{"formula": "amorphous Ge24As11Se65", "xc": "ML-r2SCAN+rVV10", "remark": "a learned potential made the glass", "mass density [g cm⁻³]": 4.18}
{"formula": "Co64B20Cr8Al8 glass", "xc": "ML-r2SCAN", "remark": "a learned potential made the glass", "mass density [g cm⁻³]": 7.59}